amorphous Si$_{0.7}$Er$_{0.3}$O$_{1.85}$/GaN was studied in ML-r2SCAN with hybrid band edges (remark: a learned potential made the glass; this method failed a lab check; 4f levels left out), where its electron barrier equals 3.30 eV.
amorphous Al0.8B0.2O1.6 on monolayer WS2 was studied in ML-r2SCAN with hybrid band edges (remark: a learned potential made the glass; this method failed a lab check), where its electron barrier equals 2.01 eV.
Within ML-r2SCAN with hybrid band edges, amorphous B0.8Mg0.2O1.2N0.13 on 4H-SiC (remark: a learned potential made the glass; this method failed a lab check) is found to have an electron barrier of 2.77 eV.
Within ML-r2SCAN with hybrid band edges, amorphous Hf$_{0.7}$Si$_{0.3}$O$_2$/InAs (remark: a learned potential made the glass; this method failed a lab check) is found to have an electron barrier of 3.86 eV.
amorphous B$_2$Ti$_2$O$_7$/single-layer WSe$_2$ was studied in ML-r2SCAN with hybrid band edges (remark: a learned potential made the glass; this method failed a lab check), where its electron barrier equals 0.10 eV.
amorphous Ti0.8Si0.2O2 on Ga2AsP was studied in ML-r2SCAN with hybrid band edges (remark: a learned potential made the glass; this method failed a lab check), where its electron barrier equals 0.49 eV.
Within ML-r2SCAN with hybrid band edges, amorphous Al0.5Si0.5O1.5N0.17 on Ge (remark: a learned potential made the glass; this method failed a lab check) is found to have an electron barrier of 3.62 eV.
amorphous Y$_{0.6}$Si$_{0.4}$O$_{1.24}$N$_{0.31}$/GaN was studied in ML-r2SCAN with hybrid band edges (remark: a learned potential made the glass; this method failed a lab check), where its electron barrier equals 2.07 eV.
Within ML-r2SCAN with hybrid band edges, amorphous Ga$_{0.7}$Mg$_{0.3}$O$_{0.82}$N$_{0.35}$/GaN (remark: a learned potential made the glass; this method failed a lab check) is found to have an electron barrier of 0.19 eV.
Within ML-r2SCAN with hybrid band edges, amorphous Si$_{0.7}$Er$_{0.3}$O$_{1.85}$/InAs (remark: a learned potential made the glass; this method failed a lab check; 4f levels left out) is found to have an electron barrier of 4.48 eV.
Within ML-r2SCAN with hybrid band edges, amorphous Y$_{0.8}$Al$_{0.2}$O$_{1.5}$/SiGe (remark: a learned potential made the glass; this method failed a lab check) is found to have an electron barrier of 2.14 eV.
Within ML-r2SCAN with hybrid band edges, amorphous Al$_{0.8}$Er$_{0.2}$O$_{1.5}$/InSb (remark: a learned potential made the glass; this method failed a lab check; 4f levels left out) is found to have an electron barrier of 3.37 eV.
Within ML-r2SCAN with hybrid band edges, amorphous Ba0.9Lu0.1O1.05 on GaN (remark: a learned potential made the glass; this method failed a lab check) is found to have an electron barrier of 0.78 eV.
amorphous Hf$_{0.7}$Sc$_{0.3}$O$_{1.13}$N$_{0.48}$/GaN was studied in ML-r2SCAN with hybrid band edges (remark: a learned potential made the glass; this method failed a lab check), where its electron barrier equals 1.09 eV.
Within ML-r2SCAN with hybrid band edges, amorphous Ta$_{0.5}$Tm$_{0.5}$O$_{1.71}$N$_{0.19}$/Si (remark: a learned potential made the glass; this method failed a lab check; 4f levels left out) is found to have an electron barrier of 0.98 eV.
amorphous GaNbO4 on GaN was studied in ML-r2SCAN with hybrid band edges (remark: a learned potential made the glass; this method failed a lab check), where its electron barrier equals 1.18 eV.